# Values estimated by a neural network for possibly hypothetical materials

Crystal; Symmetry; Functional; Maximum plasma energy ħω_p [eV]
Ga2PdIr2; C2/m; ML-r2SCAN; 4.68
Ga2Ni2Sr; P21/c; ML-r2SCAN; 2.82